Surrogate-model predictions for possibly hypothetical materials.

Pd15PBi4 [P212121, #19] / ML-r2SCAN / light transmittance τv of a 10 nm layer 20 %
Ca2Pd2Ga2B [C2/m] / ML-r2SCAN / light transmittance τv of a 10 nm layer 33 %